Task: estimate the ML-r2SCAN+rVV10 result for hexagonal Ta₂AlC (0001)/tetragonal InGaSb₂ (001) [zincblende (100)] (remark: this method failed a lab check).
Answer: interface separation energy 2.71 J m⁻²

Q: What does ML-hybrid DFT (HSE06) give for Cd2Sc3SbTe8 (R-3m)?
A: The predicted electronic band gap is 0.99 eV.

Task: estimate the ML-DFT (r2SCAN) result for TlPdV₂Se₄ (No. 164).
Answer: G 26.2 GPa

Q: What does ML-HSE06+SOC give for the junction between Si₁₋ₓGeₓ (x = 0.9375) and In₀.₃₇₅Al₀.₂₅Ga₀.₃₇₅P, coherently strained to (001)-oriented Si (remark: this method failed a lab check)?
A: The valence band offset Ev(Si₀.₀₆₂₅Ge₀.₉₃₇₅) − Ev(In₀.₃₇₅Al₀.₂₅Ga₀.₃₇₅P) is 1.15 eV.